{"compound": "monoclinic Ba2CoZn2", "space_group": "C2/m", "method": "ML-r2SCAN meta-GGA", "bare intraband plasma frequency ħω_p [eV]": 2.09}
{"compound": "orthorhombic Ca6Mg5P", "space_group": "Cmmm", "method": "ML-r2SCAN meta-GGA", "bare intraband plasma frequency ħω_p [eV]": 3.41}
{"compound": "tetragonal Zr4NiZn", "space_group": "I422", "method": "ML-r2SCAN meta-GGA", "bare intraband plasma frequency ħω_p [eV]": 3.02}
{"compound": "hexagonal ScPd3", "space_group": "P6_3/mmc", "method": "ML-r2SCAN meta-GGA", "bare intraband plasma frequency ħω_p [eV]": 3.96}
{"compound": "tetragonal MnAl2", "space_group": "P4/mmm", "method": "ML-r2SCAN meta-GGA", "bare intraband plasma frequency ħω_p [eV]": 3.92}
{"compound": "hexagonal Co2Bi3As3Pt2Au8", "space_group": "P-62m", "method": "ML-r2SCAN meta-GGA", "bare intraband plasma frequency ħω_p [eV]": 3.55}
{"compound": "rhombohedral La2Au2Zn15", "space_group": "R-3m", "method": "ML-r2SCAN meta-GGA", "bare intraband plasma frequency ħω_p [eV]": 3.86}
{"compound": "tetragonal La7SnBi2N2", "space_group": "I4/mmm", "method": "ML-r²SCAN+rVV10", "bare intraband plasma frequency ħω_p [eV]": 2.93}
{"compound": "tetragonal Cr8Au", "space_group": "I4/mmm", "method": "ML-r2SCAN meta-GGA", "bare intraband plasma frequency ħω_p [eV]": 2.53}
{"compound": "tetragonal Mg3Al19Sn18Ir2Rh4", "space_group": "P4/mmm", "method": "ML-r2SCAN meta-GGA", "bare intraband plasma frequency ħω_p [eV]": 4.09}
{"compound": "tetragonal CaMgIn3", "space_group": "I-4m2", "method": "ML-r2SCAN meta-GGA", "bare intraband plasma frequency ħω_p [eV]": 4.45}
{"compound": "tetragonal ordered YTe0.8S0.2", "space_group": "I4/mmm", "method": "ML-r2SCAN meta-GGA", "bare intraband plasma frequency ħω_p [eV]": 3.52}
{"compound": "InYNi2Al4", "space_group": "Amm2", "method": "ML-r2SCAN meta-GGA", "bare intraband plasma frequency ħω_p [eV]": 4.36}
{"compound": "tetragonal HfZr2Mg", "space_group": "P4/mmm", "method": "ML-r2SCAN meta-GGA", "bare intraband plasma frequency ħω_p [eV]": 3.92}
{"compound": "tetragonal Ag6InGe", "space_group": "P4/mmm", "method": "ML-r2SCAN meta-GGA", "bare intraband plasma frequency ħω_p [eV]": 7.18}
{"compound": "rhombohedral Pb2Sr5", "space_group": "R-3m", "method": "ML-r2SCAN meta-GGA", "bare intraband plasma frequency ħω_p [eV]": 1.42}
{"compound": "triclinic La2CO", "space_group": "P-1", "method": "ML-r2SCAN meta-GGA", "bare intraband plasma frequency ħω_p [eV]": 1.68}
{"compound": "monoclinic Ca5Ag2N2", "space_group": "C2/m", "method": "ML-r²SCAN+rVV10", "bare intraband plasma frequency ħω_p [eV]": 2.40}
{"compound": "cubic Mg2Zn6BRh4", "space_group": "Fd-3m", "method": "ML-r2SCAN meta-GGA", "bare intraband plasma frequency ħω_p [eV]": 3.47}
{"compound": "monoclinic La2PtAgZn6", "space_group": "C2/m", "method": "ML-r2SCAN meta-GGA", "bare intraband plasma frequency ħω_p [eV]": 3.45}
{"compound": "tetragonal VCoCuGa", "space_group": "I-4m2", "method": "ML-r2SCAN meta-GGA", "bare intraband plasma frequency ħω_p [eV]": 2.30}
{"compound": "hexagonal BaCd2Sb2", "space_group": "P6_3/mmc", "method": "ML-r2SCAN meta-GGA", "bare intraband plasma frequency ħω_p [eV]": 1.59}
{"compound": "Y6In2Ga", "space_group": "P-62m", "method": "ML-r2SCAN meta-GGA", "bare intraband plasma frequency ħω_p [eV]": 2.52}
{"compound": "monoclinic Y3Pb5", "space_group": "P2_1/m", "method": "ML-r2SCAN meta-GGA", "bare intraband plasma frequency ħω_p [eV]": 3.16}